Machine-learning estimates, not calculations

Calculations on Au_i^-1 in ZnO in P63mc (wurtzite) with surrogate r2SCAN yield a migration barrier of 0.88 eV.
With ML-predicted r2SCAN, we obtain for the +4 state of mobile interstitial Pd in In2O3 in Ia-3 (bixbyite) a migration enthalpy of 1.75 eV.
Calculations on Al in interstitial configuration in charge state -1 in ZrO2 in P21/c (monoclinic) with surrogate r2SCAN yield a long-range migration barrier of 2.13 eV.
Calculations on Ni interstitial in charge state +1 in TiO2 in I41/amd (anatase) with surrogate r2SCAN yield a kinetic barrier to long-range diffusion of 0.59 eV.
Calculations on S migration by the interstitial mechanism in SiC in P63mc (4H, charge +1) with ML-predicted r2SCAN yield a migration barrier of 1.88 eV.
With ML-r2SCAN, we obtain for the Fe_C–V_C complex with charge +1 in C (diamond-cubic) a migration enthalpy of 8.22 eV.
With ML-r2SCAN, we obtain for interstitially diffusing As in charge state +3 in ZnTe (zinc-blende) a migration energy of 1.01 eV.
With estimated r2SCAN, we obtain for Cr_int with charge +2 in BeO in P63mc (wurtzite) a migration barrier of 1.96 eV.
With ML-r2SCAN, we obtain for the +2 state of Fe atom at an interstitial site in LiTaO3 (rhombohedral) a migration barrier of 1.75 eV.
Calculations on Ge substituting Zn and migrating via a Zn vacancy in the 0 charge state in zinc-blende ZnSe with ML-predicted r2SCAN yield a migration energy of 1.72 eV.
With surrogate r2SCAN, we obtain for interstitial Si, q = -2 in Al2O3 (θ-phase) a migration barrier of 0.95 eV.
Calculations on mobile interstitial Cr [+3] in LaAlO3 (rhombohedral) with ML-r2SCAN yield a migration barrier of 2.14 eV.
Calculations on interstitial vanadium diffusion in β-Ga2O3 in C2/m (q = +5) with ML-predicted HSE06 yield a migration barrier of 1.14 eV.
With ML-estimated r2SCAN, we obtain for vacancy-mediated Cd diffusion in GaP in F-43m (zinc-blende, on Ga's site, paired with a vacancy of Ga, charge -4) a migration enthalpy of 2.12 eV.
Calculations on interstitial Na in charge state +1 in MgO (rock-salt) with surrogate r2SCAN yield a kinetic barrier to long-range diffusion of 1.12 eV.
With estimated HSE06, we obtain for W on the Zn site paired with a Zn vacancy, q = -2 in ZnS in F-43m (zinc-blende) a migration barrier of 1.83 eV.
Calculations on Co atom at an interstitial site [-1] in silicon with estimated HSE06 yield an activation energy for migration of 0.48 eV.
With ML-r2SCAN, we obtain for N migration by the vacancy mechanism in AlAs in F-43m (zinc-blende, on As's site, paired with a vacancy of As, charge +1) a kinetic barrier to long-range diffusion of 2.68 eV.
With surrogate HSE06, we obtain for Cr_int with charge +2 in HfO2 (polar orthorhombic) an energy barrier for diffusion (excluding formation) of 2.74 eV.